Approximate values from a learned model.

According to ML-r²SCAN+U and HSE06, trigonal Sr₃Zn₄Co₃Ni₂H₈F₁₆ (P312) has an αe of 34 Å³ per formula unit. According to ML-HSE06, KYW2O8 (C2/c) has an αe of 18 Å³ per formula unit. According to ML-HSE06, orthorhombic NaVP₂S₇ (Aea2) has an αe of 34 Å³ per formula unit. At the ML-HSE06 level, orthorhombic KAg₂SbSe₄ (Ama2) shows an αe of 35 Å³ per formula unit. According to ML-r²SCAN, cubic Rb₃CrO₄F (P4̄3m) has an αe of 14 Å³ per formula unit. At the ML-r²SCAN level, tetragonal Si₂B₃As₂P (P4̄m2) shows an αe of 20 Å³ per formula unit. According to ML-r²SCAN+U and HSE06, orthorhombic Mg₁₄CaNiO₁₆ (Pmmm) has an αe of 30 Å³ per formula unit. According to ML-r²SCAN and HSE06, monoclinic Cu₂TbO₄ (C2/c) has an αe of 11 Å³ per formula unit. According to ML-HSE06, rhombohedral RbErS₂ (R3) has an αe of 13 Å³ per formula unit. According to ML-r²SCAN and r²SCAN+rVV10, wurtzite-stannite Ag₂HgSnS₄ has an αe of 32 Å³ per formula unit. According to ML-HSE06, monoclinic LiLuO₂ (P2₁/c) has an αe of 5.0 Å³ per formula unit. At the ML-r²SCAN+rVV10 and HSE06 level, orthorhombic K₂ZnTe₂ (Ibam) shows an αe of 22 Å³ per formula unit. According to ML-HSE06, orthorhombic LaAlCr₂AuO₇F₇ (Cmmm) has an αe of 25 Å³ per formula unit. At the ML-HSE06 level, orthorhombic TeNi₂O₄ (Pbcm) shows an αe of 11 Å³ per formula unit. At the ML-HSE06 level, monoclinic BaEr₂Si₃O₁₀ (P2₁/m) shows an αe of 20 Å³ per formula unit. According to ML-HSE06, tetragonal Na₆Mg₃Cr₂Ge₆S₂₀ (P4̄) has an αe of 77 Å³ per formula unit. According to ML-HSE06, orthorhombic BaLaAgS₃ (Pnma) has an αe of 22 Å³ per formula unit. At the ML-r²SCAN and HSE06 level, monoclinic Ba₂TlTeO₆ (Cm) shows an αe of 22 Å³ per formula unit. According to ML-r²SCAN, monoclinic KBiO₂ (C2/c) has an αe of 9 Å³ per formula unit. At the ML-r²SCAN level, monoclinic LiAlTi₄O₁₀ (P2/c) shows an αe of 22 Å³ per formula unit. At the ML-HSE06 level, triclinic TcH₃C₂O₂Cl₂ (P1̄) shows an αe of 15 Å³ per formula unit. According to ML-HSE06, Ga7ScP8 (F-43m) has an αe of 59 Å³ per formula unit. At the ML-r²SCAN+U and HSE06 level, monoclinic CrTa₂O₈ (C2/c) shows an αe of 19 Å³ per formula unit. At the ML-r²SCAN level, InGa3O6 (Cm) shows an αe of 14 Å³ per formula unit. According to ML-HSE06, rhombohedral Si₈H₁₂TiK₂N₁₂ (R3̄) has an αe of 37 Å³ per formula unit. At the ML-HSE06 level, rhombohedral Li₃ZnCdReO₆ (R3̄) shows an αe of 16 Å³ per formula unit. According to ML-HSE06, tetragonal Fr₆Rb₂Ra₃Bi₆F₃₂ (I4/mmm) has an αe of 67 Å³ per formula unit. According to ML-r²SCAN, triclinic K₈Li₄Al₃CuF₂₄ (P1̄) has an αe of 32 Å³ per formula unit. At the ML-HSE06 level, orthorhombic Rb₄ZrCr₂O₁₀ (Pmmm) shows an αe of 28 Å³ per formula unit. At the ML-HSE06 level, monoclinic Ni₅Ca₃O₁₂F (P2₁) shows an αe of 35 Å³ per formula unit. At the ML-r²SCAN+U and HSE06 level, BaNp3Fe4Ge6Se18O3 (P21/c) shows an αe of 85 Å³ per formula unit. According to ML-HSE06, hexagonal yttrium hydroxide (P6₃/m) has an αe of 5.7 Å³ per formula unit.